Tl3InS3 (C2/m), at 300 K by ML-r2SCAN+rVV10 → percentage of κ_lat carried by phonon coherences 29.9
LiCeSiAgS₆ (Cc), at T = 300 K by ML-r2SCAN+rVV10 → percentage of κ_lat carried by phonon coherences 15.8
MnSO₄ (Cmcm), at T = 300 K by ML-r2SCAN+U → percentage of κ_lat carried by phonon coherences 7.5
Y₃LaSe₆ (P2₁/m), at T = 300 K by ML-r2SCAN+rVV10 → percentage of κ_lat carried by phonon coherences 8.6
ScZn₃BO₆ (R3m), at T = 300 K by ML-r²SCAN → percentage of κ_lat carried by phonon coherences 2.3
KSbAs₂ (I4̄2d), at T = 300 K by ML-r2SCAN+rVV10 → percentage of κ_lat carried by phonon coherences 21.3
SnAsS (Pnma), at T = 300 K by ML-r²SCAN → percentage of κ_lat carried by phonon coherences 2.3
Zr₃Li₁₄Rb₂O₁₄ (Immm), at T = 300 K by ML-r²SCAN → percentage of κ_lat carried by phonon coherences 23.1